Estimates from a network trained on simulations for possibly hypothetical materials (not first-principles results)

## magnesium silicon nitride [Pna2_1], nitrogen monovacancy
ML-HSE06 results
remark: further charges may be stable
transition level above valence band (+1/0): 3.76 eV

## Ba1 Ga1 Ge1 Hg2 Pt4 [P1]
ML-r2SCAN results
bulk modulus: 93 GPa